Output of a DFT surrogate for known or invented materials (not first-principles results).

| compound | space group | system | method | E_surf [J/m^2] |
|---|---|---|---|---|
| CsInSb4 | Pnma | (013) slab | ML-r2SCAN+rVV10 | 0.50 |